Machine-learning estimates, not calculations

orthorhombic Pd7Se4(010) on top of tetragonal PrOI(001); ML-predicted r2SCAN+rVV10 (remark: this method failed a lab check: work of separation); work of separation 0.4 J/m²
cubic pyrochlore Ca2Nb2O7(110) on top of rhombohedral BaTiF6(10-10); ML-predicted r2SCAN+rVV10; work of separation 0.4 J/m²
A15 Nb3Te(110) on top of α-NaFeO2-type KBiS2(10-14); ML-predicted r2SCAN+rVV10 (remark: this method failed a lab check: work of separation); work of separation 2.7 J/m²
tetragonal FePt(001) on top of rhombohedral Sb(0001); ML-predicted r2SCAN+rVV10; work of separation 2.4 J/m²
Pbcn Mo2C(101) on Fm-3m Th(111); ML-predicted r2SCAN+rVV10; work of separation 3.9 J/m²
tetragonal TiGa3(001) on top of cubic HfB12(100); ML-predicted r2SCAN+rVV10; work of separation 3.9 J/m²
orthorhombic CuSe2(001) on top of tetragonal Cr5B3(112); ML-predicted r2SCAN+rVV10; work of separation 3.6 J/m²
cubic YZn(110) on top of B1 LiH(100); ML-predicted r2SCAN+rVV10 (remark: this method failed a lab check: work of separation); work of separation 0.7 J/m²